Please note that all values here are machine-learned estimates of the indicated method's results, not actual calculations or measurements. Some random noise has been added.

The predicted segregation energy for interstitial O at the interface between PtGe (MnP type) and Si(111) (remark: an idealized interface), using estimated r2SCAN, is -0.23 eV.
The table lists the estimated r2SCAN bulk-to-interface segregation energy for a single Sc interstitial placed at the Mo3Ga (relaxed from COD 4003990)-on-Si(111) interface (remark: an idealized interface) as -2.99 eV.
For a substitutional Bi atom at an interface site in the Ta5Si3/Ge(001) stack (remark: an idealized interface), we find the estimated r2SCAN best-site segregation energy (interface minus semiconductor interior) to be -1.8 eV.
Entry for the Lu (hcp)/SiGe(110) heterointerface hosting the Bi_Si substitutional defect (remark: an idealized interface): estimated r2SCAN dopant segregation energy (best interface site relative to the semiconductor interior, negative if the interface is preferred) = -1.1 eV.
Entry for Sb substituting for Si at the Si(001) face beneath a layer of Y5Sn3 (remark: an idealized interface): estimated r2SCAN best-site segregation energy = about -1.2 eV.
Here the segregation energy (energy change on moving the dopant from inside the semiconductor to its most stable interface site) for an interstitial Cl atom at the LaZn5/Ge(001) interface (remark: an idealized interface) is given by estimated r2SCAN as -3.2 eV.
With estimated r2SCAN, the interface segregation energy for the C-on-Si substitution at the plane of contact between Zr5Ge3 (Mn5Si3 type) and SiGe(001) (remark: an idealized interface) is -1.9 eV.
We consider the V3Ge/SiGe(110) interface with the Mo_i defect (remark: an idealized interface), for which the estimated r2SCAN bulk-to-interface transfer energy (dopant energy at the best interface site minus that in the semiconductor) is -2.11 eV.
For the Sc interstitial at the plane of contact between MoNi4 (relaxed from COD 1523776) and Si(111) (remark: an idealized interface), the estimated r2SCAN energy of segregation (dopant at the optimal interface site minus dopant in the semiconductor) is about -3.7 eV.
For substitutional Sb in the interfacial region of amorphous Tb2O3/Si(001) (remark: an idealized interface; a learned potential made the glass), the estimated r2SCAN interface segregation energy is 0.4 eV.
Density functional theory with estimated r2SCAN puts the segregation energy (minimum dopant energy over interface sites minus its energy within the semiconductor) for Bi occupying one Si site sitting between the ScAs film and the Si(001) surface (remark: an idealized interface) at about -0.98 eV.
Estimated r2SCAN dopant segregation energy (best interface site relative to the semiconductor interior, negative if the interface is preferred) for an interstitial O atom placed at the amorphous Tm0.9Zn0.1O1.45-on-Ge(001) interface (remark: an idealized interface; a learned potential made the glass): -0.8 eV.
Question: For a substitutional Sb atom where ScSi meets SiGe(001) (remark: an idealized interface), what is the minimum segregation energy (interface minus semiconductor interior, at the most favourable site) in estimated r2SCAN? Answer: -1.0 eV.
With the estimated r2SCAN functional, the energy of segregation (dopant at the optimal interface site minus dopant in the semiconductor) for an interstitial H atom at the buried interface of Hf5Ge3-covered Ge(111) (remark: an idealized interface) works out to about -1.08 eV.
System: S on the Si sublattice where ScRu meets Si(111) (remark: an idealized interface); functional: estimated r2SCAN; interface segregation energy (lowest-energy interface site minus semiconductor bulk site): about -2.35 eV.
Note that the estimated r2SCAN best-site segregation energy (interface minus semiconductor interior) for substitutional Se at the interface between Nb4N5 (relaxed from COD 1539323) and Si(001) (remark: an idealized interface) is about -1.9 eV.
